These calculated values have been blurred a little, so none is exact

approximate HSE06 predicts that the Sn_Si-K_i pair in α-quartz SiO2 (space group P3221) has a binding energy (positive if they attract) (Fermi level at the valence band's top) of -0.16 eV. approximate HSE06 gives the O_C-O_C pair in 4H-SiC a binding energy for O_C(+1) + O_C(+1) → O_C–O_C(+2) of 1.4 eV. approximate HSE06 gives a single B atom replacing Ga with N occupying one As site as its nearest neighbour in zinc-blende GaAs (remark: B_Ga–N_As(-2) has rearranged away from the named sites) a charge-conserving binding energy for B_Ga(0) + N_As(0) + 2 e⁻ → B_Ga–N_As(-2) of 0.26 eV. approximate HSE06 predicts that a complex of carbon on the silicon site and a hydrogen atom at an interstitial site in silicon has a binding energy (Fermi level at the valence band's top) of 0.42 eV. approximate HSE06 predicts that the first-neighbour pair formed by the Mg-on-Hf substitution and Sc at a site normally held by Hf in monoclinic HfO2 (remark: the host may rearrange around Mg_Hf(+1)) has an energy gain upon Mg_Hf(+1) + Sc_Hf(-1) → Mg_Hf–Sc_Hf(0) of 0.89 eV. approximate HSE06 gives a hafnium atom occupying an aluminum site next to interstitial hydrogen in α-Al2O3 a pair binding energy at total charge -2 of 0.81 eV. approximate HSE06 gives a single Sr atom replacing Zr and N on the O sublattice side by side in monoclinic ZrO2 a binding energy for N_O(+4) + Sr_Zr(-1) → N_O–Sr_Zr(+3) of 3.04 eV. approximate HSE06 gives the Al_Zr-Sr_Hf complex in Hf0.5Zr0.5O2 in hafnia's polar orthorhombic form, with Hf and Zr in alternate (001) planes (remark: the host may rearrange around Al_Zr–Sr_Hf(0)) a binding energy of the 0 complex of 1.71 eV. approximate HSE06 predicts that C on S's site next to interstitial H in bulk 2H-MoS2 has a binding energy of the complex formed via C_S(-1) + H_i(0) → C_S–H_i(-1) of 3.94 eV. approximate HSE06 predicts that arsenic at a carbon site next to a S_C substitution in C (space group Fd-3m) (remark: As_C–S_C(+3) may not be converged) has a binding energy evaluated at the valence band's top of -3.48 eV. approximate HSE06 gives F on the O sublattice and Sn substituting for Ga side by side in β-Ga2O3 a binding energy of the pair in charge state 0 of -0.01 eV. approximate HSE06 predicts that the V_O-V_Zn pair in InGaZnO4 (space group P2/m) (an ordered alloy) has a binding energy when E_F lies at mid-gap of 1.97 eV. approximate HSE06 gives a vacant Si site next to a H_i interstitial in zircon-type HfSiO4 (remark: the host may rearrange around v_Si–H_i(0); v_Si can rearrange into a lower defect) a pair binding energy (v_Si(-1) + H_i(+1) → v_Si–H_i(0)) of 2.74 eV. approximate HSE06 predicts that one H atom in an interstitial position and an extra F atom between lattice sites on neighbouring sites in cubic CaF2 has a reaction energy gain for F_i(-1) + H_i(+1) → F_i–H_i(0) of 1.21 eV. approximate HSE06 predicts that substitutional As on the Ge sublattice paired with a N atom occupying an O site in rutile GeO2 has an association energy for As_Ge(+1) + N_O(-1) → As_Ge–N_O(0) of 1.14 eV. approximate HSE06 predicts that B on N's site next to Mg on B's site in hexagonal BN has a pair binding energy (B_N(0) + Mg_B(0) → B_N–Mg_B(0)) of 2.97 eV.